BiMnO3 (bismuth manganite) (P-1, no. 2), (112) surface by ML-r2SCAN+U+rVV10 → ionisation energy 5.29 eV
Lu2WO6 (P321), (0001) surface by ML-r2SCAN meta-GGA → ionisation energy 7.01 eV
K4Li2TiGe4O13 (P4nc), (110) surface by ML-r2SCAN meta-GGA → ionisation energy 4.84 eV
CaCd5P4 (P2/m), (201) surface by ML-r2SCAN meta-GGA → ionisation energy 4.27 eV
Zr6SiF8Cl4 (P-1), (111) surface by ML-r2SCAN meta-GGA → ionisation energy 4.07 eV
(010) Cs3AuPb4 surface (Pmmn, no. 59) by ML-r2SCAN meta-GGA → ionisation energy 1.91 eV
(102) HgIn2SiP4 surface (I-42m, no. 121) by ML-r2SCAN meta-GGA → ionisation energy 5.51 eV
(10-10) stillwellite-type BaBAsO5 surface by ML-r2SCAN+rVV10 → ionisation energy 7.14 eV
(100) LiCa2Y2AsS4 surface (C2/m, no. 12) by ML-r2SCAN meta-GGA → ionisation energy 4.27 eV
(001) MgZnSnO4 surface (P4_122, no. 91) by ML-r2SCAN+rVV10 → ionisation energy 6.27 eV
(31-2) NaCa2Y2SbS4 surface (C2/m, no. 12) by ML-r2SCAN+rVV10 → ionisation energy 3.90 eV
KC3ON3 (Pbca), (001) surface by ML-r2SCAN meta-GGA → ionisation energy 6.23 eV
Zn3(BO3)2 (zinc orthoborate) (Pnnm, no. 58), (101) surface by ML-r2SCAN meta-GGA → ionisation energy 6.31 eV
Pt2GeO6 (P42/mnm), (201) surface by ML-r2SCAN+rVV10 → ionisation energy 6.71 eV
(110) Mg2CdS3 surface (Cmc2_1, no. 36) by ML-r2SCAN meta-GGA → ionisation energy 6.78 eV
(0001) Li2YNpO6 surface (R-3, no. 148) by ML-r2SCAN+rVV10 → ionisation energy 6.58 eV
SrTiO3 (STO) (Pm-3m, no. 221), (211) surface by ML-r2SCAN meta-GGA → ionisation energy 6.40 eV
(001) Ca2MgO3 surface (Pnma, no. 62) by ML-r2SCAN meta-GGA → ionisation energy 4.81 eV
(100) Cs2Pb6O7 surface (P4_2/mnm, no. 136) by ML-r2SCAN meta-GGA → ionisation energy 4.17 eV
Al3LaO6 (R-3c), (10-11) surface by ML-r2SCAN meta-GGA → ionisation energy 6.52 eV
(071) Ba35PdO36 surface (Amm2, no. 38) by ML-r2SCAN meta-GGA → ionisation energy 2.51 eV
(0001) Sc2GeI2 surface (R-3m, no. 166) by ML-r2SCAN meta-GGA → ionisation energy 4.61 eV
(110) SrCdSnSe4 surface (Ama2, no. 40) by ML-r2SCAN meta-GGA → ionisation energy 6.25 eV
(101) La4Na2O7 surface (C2/m, no. 12) by ML-r2SCAN+U → ionisation energy 4.53 eV
(100) LiTaO2 surface (C2/m, no. 12) by ML-r2SCAN+U+rVV10 → ionisation energy 1.95 eV
(101) HgTlAlGeN4 surface (P2_1, no. 4) by ML-r2SCAN meta-GGA → ionisation energy 5.42 eV
(11-20) NiCa4O5 surface (P3m1, no. 156) by ML-r2SCAN meta-GGA → ionisation energy 3.42 eV
(11-20) BiRe3O12 surface (R3c, no. 161) by ML-r2SCAN meta-GGA → ionisation energy 8.63 eV
(100) Ba2BiInS5 surface (Cmc2_1, no. 36) by ML-r2SCAN+rVV10 → ionisation energy 5.14 eV
(31-3) LaGdV2O8 surface (Cm, no. 8) by ML-r2SCAN meta-GGA → ionisation energy 7.13 eV
(201) PtB4O8 surface (Pnma, no. 62) by ML-r2SCAN meta-GGA → ionisation energy 7.30 eV
(110) CsSi2BO6 surface (I-42d, no. 122) by ML-r2SCAN meta-GGA → ionisation energy 6.09 eV